These calculated values have been blurred a little, so none is exact

## m-O2Zr, Ta-Mg pair (Ta_Zr–Mg_Zr)
approximate hybrid DFT (HSE06) results
remark: the host may rearrange around Mg_Zr–Ta_Zr(+2); the host may rearrange around Mg_Zr–Ta_Zr(+1)
(+2/+1) charge transition level above the VBM: 0.53 eV

## GaInO4Zn [P2/m], Si-N pair (Si_Ga–N_O), long-range-ordered alloy
approximate hybrid DFT (HSE06) results
(+1/0) charge transition level above the VBM: 1.55 eV